A machine-learned model estimated all of the following values to approximate the stated functional; they are not calculations or measurements. Some random noise has been added.

With exchange and correlation described by estimated r²SCAN, the work of adhesion (energy per area to part the interface into relaxed surfaces, leaving the impurity where the energy is lower) for the rhodium (001)/titanium dioxide (110) (rutile structure) junction incorporating N at a coverage of 0.95 ML (remark: not checked against measurements) is about 0.10 J m⁻².
What does estimated r²SCAN give for the relaxed separation work (lower of the values for leaving the impurity on the film or on the substrate) of an interface holding O impurities at 7.8e14 cm⁻² between gold (001) and TaN-terminated ditantalum nitride (10-11) (ε-Fe2N type) (remark: not checked against measurements)? 0.3 J m⁻².
Based on estimated r2SCAN+rVV10, the relaxed interfacial work of separation for ruthenium (0001) on hafnium oxide (111) (baddeleyite structure) with C at 8.2 atoms per nm² between them (remark: this method failed a lab check: a work of adhesion's change between two substrates) is estimated at 1.8 J m⁻².
Estimated work of separation after relaxation for copper (111) on lanthanum scandate (100) (orthorhombic perovskite type) with a sheet density of 8.0e14 O atoms per cm² trapped beneath the film (remark: this method failed a lab check: a work of adhesion's change between two substrates) (estimated r2SCAN+rVV10): 1.5 J m⁻².
